Estimates, from a fitted model

Columns: ML-estimated index of refraction; ML-estimated bulk modulus [GPa]
Cs3Sb1.4In0.6Br9: 2.11, 14
SrCd(CO3)2: 1.70, 80
Rb2Pb2S3O12: 1.74, 35
TlPb2I5: 2.83, 15
Na2MnBr4: 1.71, 21
Lu3Ga5O12: 1.94, 180
CsGaTiSe4: 2.46, 18
CeSb3S6: 3.41, 37
NaCdBr3(H2O)2: 1.70, 18
Cd3Fe2Ru3O12: 2.59, 160
Ag2Mo7O22: 2.48, 66
K7Ru2I3Br12: 1.84, 13
CsNiCl2.97I0.03: 1.74, 22
Rb2Sr2S3O12: 1.56, 38
AuOF: 2.31, 66
AuBrO: 2.85, 39
Cu2.95O0.05NPd0.175: 3.40, 120
Ba2Gd(BO3)2F: 1.75, 90
RbTcSe4: 2.82, 16
Gd0.6174Y0.0126Yb0.1Er0.02Sc0.25VO4: 2.03, 130
Nd3Mo(BrO2)3: 2.14, 78
Tb2Fe2Si4C3N10: 2.14, 120
OC6N2F4: 1.68, 10
NaBBr4: 1.72, 10
Co3Ge5H2O14: 1.84, 110
Sr11Ba2Al2Ge3O22: 1.84, 90
KAsC2N2: 1.65, 11
VBi2NCl14: 2.10, 12
KCoCl3: 1.68, 22
Pb6SnO8: 2.50, 39
CuNa2O8SrV2: 1.90, 68
Fe6MoCO10: 2.19, 130